Thanks — so the zinc nickel platinum oxide Zn0.1505Ni0.0645Pt0.762O has an ML-estimated coefficient of thermal conductivity of 14.5 W/(m K), right?

V2ZnCo intermetallic exhibits an ML-estimated thermal conductivity of 28.9 W/(m K).

the mercury beryllium selenide Hg0.82Be0.18Se? ML-estimated total thermal conductivity is 0.70 W/(m K).

Update: the thallium niobium selenide Tl3NbSe4 ML-estimated total thermal conductivity is 0.322 W m⁻¹ K⁻¹.